Machine-learning estimates, not calculations

{"compound": "Pm-3m CoGa(111)/R-3m RbSmO2(0001) stack", "method": "ML-predicted r2SCAN+rVV10", "remark": "this method failed a lab check: work of separation", "work per unit area to separate the interface into two free surfaces [J/m2]": 0.55}
{"compound": "I4/m Ti4O5(101) on P4/mmm CuAu(001)", "method": "ML-predicted r2SCAN+rVV10", "work per unit area to separate the interface into two free surfaces [J/m2]": 3.15}
{"compound": "P4132 Nb3Al2C(100) on Pnma Ni2Si(100)", "method": "ML-predicted r2SCAN+rVV10", "work per unit area to separate the interface into two free surfaces [J/m2]": 4.74}
{"compound": "P6/mmm YCu5(11-21)/P6/mmm ScB2(10-11) stack", "method": "ML-predicted r2SCAN+rVV10", "work per unit area to separate the interface into two free surfaces [J/m2]": 3.02}